ML-r²SCAN+D3 predicts that non-crystalline Ge4Si9Se67S20 (at.%) (remark: a learned potential made the glass) has a predicted gap without tail states of 1.87 eV.

ML-r2SCAN meta-GGA predicts that Y6RhSn2 in R3m, rhombohedral has a formation energy of -0.67 eV/atom.

ML-r2SCAN meta-GGA gives the (011) surface of Sr2Ca(LiPO4)2(Li2PO4)2 in P21/c, monoclinic a surface energy of 0.72 J/m2.

ML-r²SCAN+rVV10 gives Os(0001) on SiC(10−10) (4H structure) (remark: this method failed a lab check) a work of separation of 3.58 J/m².

an ML model of a dielectric-dependent hybrid with spin–orbit coupling predicts that the LaLu0.5Al0.5O3/potassium niobate interface, coherently strained to (001)-oriented Ba0.5Pb0.5TiO3 (remark: this method failed a lab check) has an electron barrier from the first layer into the second of -3.83 eV.

ML-r2SCAN meta-GGA gives the (111) surface of SrMnGe2 in Cmcm, orthorhombic a work function of 3.57 eV.

ML-HSE06 hybrid DFT predicts that CoH6C4NO14 in P-1, triclinic has a predicted band gap of 4.05 eV.

ML-HSE06 hybrid DFT predicts that NaPbCo2Cl8 in R-3 has a predicted band gap of 0.00 eV.

ML-r²SCAN+rVV10 predicts that ruthenium diboride (110)/strontium titanate (110) (remark: this method failed a lab check) has a work of separation of 1.64 J/m².

ML-r²SCAN+rVV10 predicts that Ta(110) on TaSi2(11−21) (C40 structure) (remark: this method failed a lab check) has a work of separation of 4.53 J/m².

ML-r²SCAN+rVV10 gives the calcium (001)–fluorite-structured cobalt disilicide (110) interface (remark: this method failed a lab check) a work of separation of 2.46 J/m².

ML-r2SCAN meta-GGA predicts that CaAgGa5 in P4/mmm has a plasma frequency of 6.66 eV.

an ML model of a dielectric-dependent hybrid with spin–orbit coupling predicts that the Na0.5K0.5TaO3/calcium stannate interface, coherently strained to (001)-oriented Ba0.5Pb0.5TiO3 (remark: this method failed a lab check) has an electron barrier from the first layer into the second of 0.45 eV.

ML-r2SCAN meta-GGA predicts that crystalline ruthenium nitride on a hafnium oxide substrate, interfacial oxygen 2 nm⁻² (remark: a learned potential made the glass; this method failed a lab check) has an effective work function of 4.86 eV.

ML-RPBE gives the (130) surface of ThCuAl2 in Cmcm, orthorhombic an adsorption energy of H by RPBE of -0.60 eV.

ML-r²SCAN+rVV10 gives Mg2MoSe3 in P4/nmm a predicted band gap of 0.00 eV.